Estimates, from a fitted model

For each compound: ML-estimated volume per atom [Å^3]; ML-estimated bulk modulus B [GPa]; ML-estimated isotropic shear modulus [GPa]; ML-estimated energy of formation [eV/atom]
FeCu<sub>2</sub>SnGeS<sub>6</sub> is 20.2, 54, 24.5, -0.50
Ca<sub>2</sub>TlCu<sub>2</sub>BiO<sub>7</sub> is 13.15, 89, 49.9, -1.67
triclinic LiSi<sub>3</sub>BO<sub>8</sub> (P-1, No. 2) is 10.74, 77, 55, -2.99
Cs<sub>2</sub>Li<sub>14</sub>Bi<sub>3</sub>O<sub>14</sub> is 11.91, 62, 40.2, -1.84
Al<sub>9</sub>Mn<sub>2</sub>P<sub>8</sub>Ru<sub>18</sub> is 13.08, 226, 112, -0.70
Eu2K4TeSi4O16 is 15.20, 67, 33.5, -2.81
Na<sub>4</sub>Ti<sub>5</sub>Se<sub>12</sub> is 22.8, 35.5, 16.4, -1.26
Nb<sub>2</sub>As<sub>0.57</sub>Te<sub>0.43</sub>C is 15.09, 177, 94, -0.68
Cl<sub>3</sub>N<sub>3</sub>Na<sub>2</sub>O<sub>5</sub>Os is 17.76, 15.5, 7.4, -0.70
CdCu2(PO4)2 is 11.56, 79, 38.1, -1.90
K<sub>4</sub>SiH<sub>3</sub>F<sub>11</sub> is 13.93, 21.7, 9.9, -2.84
Dy2SnAu2 is 22.7, 95, 40.5, -0.88
GeCu is 15.12, 102, 45.8, 0.00
KCrSO<sub>4</sub>Cl is 16.47, 29.7, 19.5, -1.93
NaNiPS<sub>4</sub> is 20.9, 25.6, 15.0, -0.69
TlH<sub>3</sub>CSO<sub>7</sub> is 12.07, 21.8, 8.8, -1.24
MgCu<sub>3</sub>N is 11.94, 117, 53, -0.10
La<sub>3</sub>AuI<sub>3</sub> is 35.4, 33.3, 13.7, -1.33
Mn<sub>0.94</sub>Al<sub>0.06</sub> is 12.48, 127, 74, -0.06
Mn<sub>4</sub>Ni<sub>7</sub>As is 12.25, 147, 71, -0.23
Ce<sub>2</sub>PCl<sub>3</sub> is 26.3, 49.9, 22.5, -2.40
EuBr<sub>2</sub> is 31.8, 28.8, 12.5, -2.38
BiC<sub>3</sub>O<sub>3</sub> is 15.45, 20.3, 11.7, -0.63
Ce<sub>2</sub>Ag<sub>7</sub>Ge<sub>4</sub> is 19.73, 84, 33.0, -0.32
Ce<sub>2</sub>Os<sub>3</sub>C<sub>5</sub> is 13.23, 204, 88, -0.31
Ba<sub>5</sub>Cd<sub>2</sub>Bi<sub>4</sub>Se<sub>2</sub> is 35.6, 33.5, 18.6, -1.14
TeH<sub>10</sub>C<sub>3</sub>NCl<sub>3</sub> is 12.94, 10.3, 4.51, -0.28
orthorhombic Mn<sub>2</sub>Pt (Imma, No. 74) is 14.52, 133, 77, -0.39
Na2ScZnCl7 is 24.9, 21.5, 9.6, -2.06
KSn<sub>2</sub>Au<sub>3</sub> is 24.1, 54, 16.3, -0.29
BaNdN is 28.5, 35.2, 16.2, -0.93
SmNi2C2 (samarium nickel carbide) is 12.17, 160, 71, -0.35